Approximate values from a learned model (not first-principles results):

Al host with Tl solute at T = 400 K by ML-r2SCAN meta-GGA → free energy of solute segregation to grain boundaries -0.8 eV
Al host with Tl solute at T = 900 K by ML-r2SCAN meta-GGA → free energy of solute segregation to grain boundaries -0.7 eV
Al host with W solute at T = 650 K by ML-r2SCAN meta-GGA → free energy of solute segregation to grain boundaries -0.4 eV
Co host with Sb solute at T = 500 K by ML-r2SCAN meta-GGA → free energy of solute segregation to grain boundaries -0.7 eV
Ru in Ni at 400 K by ML-r2SCAN meta-GGA → free energy of solute segregation to grain boundaries -0.2 eV
Sb in Ag at 700 K by ML-r2SCAN meta-GGA → free energy of solute segregation to grain boundaries -0.2 eV
Ni host with Cr solute at T = 900 K by ML-r2SCAN meta-GGA → free energy of solute segregation to grain boundaries -0.2 eV
Al host with Y solute at T = 550 K by ML-r2SCAN meta-GGA → free energy of solute segregation to grain boundaries -0.9 eV
Ru in Ta at 800 K by ML-r2SCAN meta-GGA → free energy of solute segregation to grain boundaries -0.4 eV
La in Ni at 800 K by ML-r2SCAN meta-GGA → free energy of solute segregation to grain boundaries -2.2 eV
Ir host with Sc solute at T = 400 K by ML-r2SCAN meta-GGA → free energy of solute segregation to grain boundaries -0.7 eV
Ti in Ru at 600 K by ML-r2SCAN meta-GGA → free energy of solute segregation to grain boundaries -0.3 eV
Ir host with B solute at T = 700 K by ML-r2SCAN meta-GGA → free energy of solute segregation to grain boundaries -1.6 eV
Pd in Rh at 550 K by ML-r2SCAN meta-GGA → free energy of solute segregation to grain boundaries -0.2 eV
I in Mo at 400 K by ML-r2SCAN meta-GGA → free energy of solute segregation to grain boundaries -1.8 eV
Al host with Ba solute at T = 650 K by ML-r2SCAN meta-GGA → free energy of solute segregation to grain boundaries -2.2 eV
Cu host with Cd solute at T = 500 K by ML-r2SCAN meta-GGA → free energy of solute segregation to grain boundaries -0.5 eV
Re in Cu at 700 K by ML-r2SCAN meta-GGA → free energy of solute segregation to grain boundaries -0.3 eV
Ti host with Au solute at T = 900 K by ML-r2SCAN meta-GGA → free energy of solute segregation to grain boundaries -0.3 eV
Co host with C solute at T = 600 K by ML-r2SCAN meta-GGA → free energy of solute segregation to grain boundaries -0.7 eV
Ti host with Cl solute at T = 500 K by ML-r2SCAN meta-GGA → free energy of solute segregation to grain boundaries -0.4 eV
Sb in Rh at 450 K by ML-r2SCAN meta-GGA → free energy of solute segregation to grain boundaries -0.7 eV
Cd in Rh at 450 K by ML-r2SCAN meta-GGA → free energy of solute segregation to grain boundaries -0.6 eV
Ni host with F solute at T = 450 K by ML-r2SCAN meta-GGA → free energy of solute segregation to grain boundaries -1.5 eV